These calculated values have been blurred a little, so none is exact.

We consider a nitrogen interstitial complexed with aluminum incorporated on the gallium sublattice in hexagonal gallium nitride, for which the approximate r²SCAN binding energy of the complex (positive = bound) for Al_Ga⁰ + Nᵢ⁻ → (Al_Ga-Nᵢ)⁻ is 0.28 eV.
Method: approximate HSE; property: binding energy of the complex (positive = bound) for Zr_Y⁰ + Oᵢ²⁻ → (Zr_Y-Oᵢ)²⁻; structure: an oxygen interstitial complexed with zirconium incorporated on the yttrium sublattice in cubic yttria; value: -0.07 eV.
Applied to the phosphorus–vacancy pair in diamond-cubic germanium, approximate r²SCAN gives the binding energy of the complex (positive = bound) for P_Ge⁺ + V_Ge²⁻ → (P_Ge-V_Ge)⁻ as 1.05 eV.
The approximate HSE number for the binding energy of the complex (positive = bound) for F_O⁺ + N_O⁻ → (F_O-N_O)⁰ of a nitrogen antisite on the oxygen site complexed with fluorine incorporated on the oxygen sublattice in sinoite (disilicon dinitride oxide) is about 1.02 eV.
For an oxygen interstitial complexed with sulfur incorporated on the oxygen sublattice in β-gallium(III) oxide (C2/m) (remark: S_O–O_i(+4) can rearrange into a lower defect; S_O–O_i(+4) may not be converged; the host may rearrange around S_O–O_i(+4); S_O(+4) may not be converged; the host may rearrange around S_O(+4)), approximate HSE gives the binding energy of the complex (positive = bound) for Fermi level at the host's own trapped hole's level as about -0.09 eV.
The approximate HSE data give the binding energy of the complex (positive = bound) for Fermi energy at the valence band edge for nitrogen incorporated on the oxygen sublattice complexed with lanthanum incorporated on the hafnium sublattice in hafnon (hafnium silicate) (remark: La_Hf–N_O(+4) may not be converged; the host may rearrange around La_Hf–N_O(+4); N_O(+5) may not be converged; the host may rearrange around N_O(+5)) as about 1.09 eV.
Our approximate PBE0 estimate of the binding energy of the complex (positive = bound) for C_O⁶⁺ + Sc_Zr⁻ → (C_O-Sc_Zr)⁵⁺ for C on O's site next to Sc on Zr's site in monoclinic ZrO2 (P21/c) (remark: C_O(+6) may not be converged) is about 1.70 eV.
In the case of a silicon antisite on the hafnium site complexed with aluminum incorporated on the silicon sublattice in hafnon (hafnium silicate) (remark: Al_Si–Si_Hf(+1) can rearrange into a lower defect; Al_Si–Si_Hf can rearrange into a lower defect; the host may rearrange around Al_Si–Si_Hf(+1)), the binding energy of the complex (positive = bound) for Al_Si⁰ + Si_Hf⁺ → (Al_Si-Si_Hf)⁺ from approximate r²SCAN is 0.72 eV.
In the approximate HSE description of sulfur incorporated on the nitrogen sublattice complexed with carbon incorporated on the nitrogen sublattice in zinc-blende boron nitride, the binding energy of the complex (positive = bound) for Fermi energy at the valence band edge is about 0.4 eV.
Checked the approximate r²SCAN binding energy of the complex (positive = bound) for Cl_C⁺ + V_Si⁻ → (Cl_C-V_Si)⁰ for Cl on C's site next to a vacancy of Si in 4H-SiC (P63mc) (remark: v_Si can rearrange into a lower defect) and got 6.4 eV.
For sulfur incorporated on the nitrogen sublattice complexed with sulfur incorporated on the nitrogen sublattice in cubic boron nitride (F4̄3m), the approximate HSE binding energy of the complex (positive = bound) for Fermi energy at mid-gap is about -0.65 eV.
The approximate HSE functional places the binding energy of the complex (positive = bound) for Fermi level at the host's own trapped hole's level for lanthanum incorporated on the zirconium sublattice complexed with lanthanum incorporated on the zirconium sublattice in monoclinic zirconium dioxide (P2₁/c) (remark: the host may rearrange around La_Zr–La_Zr(+2); the host may rearrange around La_Zr(+2)) at 0.44 eV.
Question: For scandium incorporated on the hafnium sublattice complexed with sulfur incorporated on the oxygen sublattice in baddeleyite-type hafnia (remark: a level of S_O–Sc_Hf may be missing), what is the binding energy of the complex (positive = bound) for S_O²⁺ + Sc_Hf⁻ → (S_O-Sc_Hf)⁺ in approximate r²SCAN? Answer: 0.56 eV.
In approximate r²SCAN, the binding energy of the complex (positive = bound) for Al_La⁺ + Hf_La⁺ → (Al_La-Hf_La)²⁺ associated with hafnium incorporated on the lanthanum sublattice complexed with aluminum incorporated on the lanthanum sublattice in hexagonal lanthana (remark: the host may rearrange around Al_La–Hf_La(+2)) is about 0.44 eV.
The approximate HSE value of the binding energy of the complex (positive = bound) for Fermi energy at the valence band edge for a hydrogen interstitial defect complexed with tin incorporated on the gallium sublattice in wurtzite gallium nitride is -0.3 eV.
